Machine-learning estimates for real and hypothetical materials (not simulated directly):

At the ML-r2SCAN+rVV10 level, GeSi17O36 (Amm2, No. 38) shows an E_f of -2.93 eV per atom.
According to ML-r2SCAN+U, YTiTaO6 (P2_1/c, No. 14) has an E_f of -3.54 eV per atom.
At the ML-DFT (r2SCAN) level, CuMg2AlSe4 (I-42m, No. 121) shows an E_f of -1.09 eV per atom.
At the ML-HSEsol level, AuHg2BSe2S2 (Cm) shows an E_f of -0.18 eV per atom.
At the ML-DFT (r2SCAN) level, Zr4FeB12 (Cmcm, No. 63) shows an E_f of -0.78 eV per atom.
At the ML-r2SCAN+U level, Ag2MnCl4·2H2O (I-42m, No. 121) shows an E_f of -1.08 eV per atom.
At the ML-r2SCAN+rVV10 level, C17H13ClN4O2 (P-1, No. 2) shows an E_f of -0.07 eV per atom.
According to ML-DFT (r2SCAN), CuCoV4S8 (F-43m) has an E_f of -1.01 eV per atom.
According to ML-vdW-DF-cx, BaCu (P6_3/mmc, No. 194) has an E_f of -0.04 eV per atom.
At the ML-DFT (r2SCAN) level, BaFe16Cu13Pt2 (P6_3mc, No. 186) shows an E_f of 0.06 eV per atom.
According to ML-DFT (r2SCAN), Hf3O4Te2 (I4/mmm, No. 139) has an E_f of -2.86 eV per atom.
At the ML-DFT (r2SCAN) level, La3Au4Ge4 (Immm, No. 71) shows an E_f of -0.82 eV per atom.